Rough figures, taken from calculations and perturbed at random

crystal; space group; system; functional; remark; result
polar orthorhombic HfO2; Pca21; F at a site normally held by O adjacent to C occupying one O site; approximate HSE06; -; +1/-1 level relative to the VBM 2.44 eV
monoclinic ZrO2; -; Ge substituting for Zr in the first coordination shell of substitutional Ge on the Zr site; approximate HSE06; -; thermodynamic charge transition level (+1/0) from the valence band 0.75 eV
4H-SiC; P63mc; Be_Si substitutional defect directly beside substitutional Ga on the Si site; approximate HSE06; -; -2/-3 level, VBM-referenced 1.96 eV
α-Al2O3; -; Ca_Al-Ga_Al complex; approximate HSE06; some electrons of Ca_Al–Ga_Al(-3) may be the host's own; -1/-3 thermodynamic level (from VBM) 7.88 eV
HfZrO4; Pc; La on the Hf site paired with Sr in place of one Hf atom, an ordered alloy; approximate HSE06; "the host may rearrange around La_Hf–Sr_Hf(+2); the host may rearrange around La_Hf–Sr_Hf(+1)"; energy of the +2/+1 transition above the valence band top 0.37 eV